Machine-learning estimates, not calculations

surrogate r2SCAN+rVV10 gives the IrSi(010)/CoSi2(111) interface an ideal work of separation (W_sep) of 3.09 J/m^2.

surrogate r2SCAN+rVV10 gives the CuAu(001)/Th(111) interface an ideal work of separation (W_sep) of 3.26 J/m^2.